Provenance: each value below was estimated by a machine-learned model emulating the named method, and none was calculated or measured. Some random noise has been added.

For reference, the ML-r2SCAN interfacial segregation energy (energy at the preferred interface site, taking the semiconductor interior as zero) for substitutional Ga on the Si site at the boundary between Si(001) and a film of GdSi2 (remark: an idealized interface) is -0.9 eV.
In this work, the binding energy (cost of moving the two defects far apart, all species neutral) for the nearest-neighbour pair of a single Se atom replacing C and one Br atom in place of a host C atom in 3C-SiC at the ML-HSE06 level is about 0.0 eV.
ML-HSE06 predicts the pair stabilization energy (energy saved by combining two neutral defects into a neutral complex) for a defect pair in GeO2 (P3121) with the Mn-on-Ge substitution next to a vacancy on the Ge sublattice to be 3.10 eV.
For an overlayer of In(101) on N-ended ε-Fe2N-type Ta2N(-12-11) with 5.9e14 atoms/cm² of B at the buried interface (remark: this method has passed no lab check, and failed one on pairs that react), ML-r2SCAN+rVV10 gives the relaxed adhesion energy (work per area to split the interface, minimized over which surface keeps the impurity) as about 1.59 J/m².
Q: What is the ML-r2SCAN+rVV10 relaxed work of separation (impurity left on the energetically preferred surface) for the NiAl(110)/anti-CdI2-type Ta2C(01-11) interface with 1.4e15 atoms/cm² of C (remark: this method has passed no lab check, and failed one on pairs that react)? A: 2.7 J/m².
For the complex formed when a single H interstitial joins a single Ga2V defect in Si (remark: all defects neutral), ML-HSE06 gives the interstitial trapping energy as 2.2 eV.
If you need the relaxed film-substrate work of separation for rutile-type IrO2(110) covered first with S at a dose of 1.7e14 cm^-2 and then with RuAl(110) (remark: not checked against measurements), ML-r2SCAN gives about 1.74 J/m².
As for interstitial Ag trapped by a vacancy whose nearest neighbours include one In in Ge (remark: all defects neutral), the interstitial trapping energy with ML-HSE06 comes out at 3.0 eV.
Within the ML-r2SCAN+rVV10 approximation, the relaxed work of separation for the Co(0001)/rhombohedral oxyfluoride-type YOF(0001) boundary decorated with H at an areal density of 9.4 nm^-2 (remark: this method failed a lab check: a work of adhesion's change between two substrates) takes the value about 0.39 J/m2.
